Surrogate-model predictions

ML-r²SCAN+rVV10 predicts that I4/m Zr5Te4(100) on P-3m1 CaMg2As2(0001) (remark: this method failed a lab check: work of separation) has a work of separation of 0.4 J/m².
ML-r²SCAN+rVV10 gives cubic PmPo (100) deposited on α-Al (100) a work of separation of 1.2 J/m².
ML-r²SCAN+rVV10 gives cuprite Cu2O (110) deposited on cubic Li2Se (110) a work of separation of 1.2 J/m².
ML-r²SCAN+rVV10 predicts that Sn-terminated SrSnO3 (010) (orthorhombic perovskite type) with a Pd (111) overlayer (remark: this method failed a lab check: a work of adhesion's change between two substrates) has a work of separation of 1.8 J/m².
ML-r²SCAN+rVV10 gives P-43m Cu3NbS4(100) on Fm-3m AgCl(100) a work of separation of 0.9 J/m².
ML-r²SCAN+rVV10 gives hexagonal Tc (0001) deposited on cubic Cu3Au (111) a work of separation of 4.2 J/m².
ML-r²SCAN+rVV10 gives cubic PtSn2 (110) deposited on cubic SiC2N4 (100) (remark: this method failed a lab check: work of separation) a work of separation of 0.6 J/m².
ML-r²SCAN+rVV10 gives P6/mmm YCu5(10-10) on P63/m AcCl3(10-10) (remark: this method failed a lab check: work of separation) a work of separation of 0.6 J/m².
ML-r²SCAN+rVV10 predicts that trigonal La2O2S (01-11) deposited on hexagonal Si3N4 (10-10) has a work of separation of 1.6 J/m².
ML-r²SCAN+rVV10 gives tetragonal Zr3Te (110) deposited on cubic AlP (100) (remark: this method failed a lab check: work of separation) a work of separation of 3.5 J/m².
ML-r²SCAN+rVV10 gives I4/mmm WSi2(001) on P63/mmc Ti(10-11) a work of separation of 4.5 J/m².
ML-r²SCAN+rVV10 predicts that B2 SmRh (111) deposited on TaN (11-20) (P-6m2) has a work of separation of 3.7 J/m².
ML-r²SCAN+rVV10 gives B2 TmTl (111) deposited on perovskite Ti3AlN (111) a work of separation of 2.7 J/m².
ML-r²SCAN+rVV10 gives R-3m PdCoO2(0001) on P63/mmc CuS(0001) a work of separation of 2.9 J/m².
ML-r²SCAN+rVV10 gives cubic ZrRh3 (100) deposited on cubic Laves phase YPt2 (100) a work of separation of 4 J/m².
ML-r²SCAN+rVV10 gives Ca-terminated CaSnO3 (010) (orthorhombic perovskite type) with a Nb (110) overlayer (remark: this method failed a lab check: a work of adhesion's change between two substrates) a work of separation of 1.7 J/m².
ML-r²SCAN+rVV10 predicts that CuAu(101) on LaInO3(001) (orthorhombic perovskite structure) (remark: this method failed a lab check: a work of adhesion's change between two substrates) has a work of separation of 1.1 J/m².
ML-r²SCAN+rVV10 predicts that cubic ThN (111) deposited on tetragonal CdZnTe2 (112) [zincblende (110)] (remark: this method failed a lab check: work of separation) has a work of separation of 1.7 J/m².
ML-r²SCAN+rVV10 predicts that rhombohedral RbIO3 (11-20) deposited on rhombohedral NaRhO2 (0001) has a work of separation of 0.8 J/m².
ML-r²SCAN+rVV10 predicts that RuO2 (100) (rutile type) with a CuAu (101) overlayer (remark: this method has passed no lab check, and failed one on pairs that react) has a work of separation of 1.4 J/m².
ML-r²SCAN+rVV10 predicts that orthorhombic InS (101) deposited on 6H SiC (0001)B has a work of separation of 1.8 J/m².
ML-r²SCAN+rVV10 gives HfSi (210) (FeB type) with a Zr (0001) overlayer (remark: this method has passed no lab check, and failed one on pairs that react) a work of separation of 3.8 J/m².
ML-r²SCAN+rVV10 predicts that cubic TaIr3 (110) deposited on TiAl3-type NbGa3 (001) has a work of separation of 4.7 J/m².
ML-r²SCAN+rVV10 gives D8m W5Si3 (110) deposited on rhombohedral RbLaS2 (10-11) (remark: this method failed a lab check: work of separation) a work of separation of 0.9 J/m².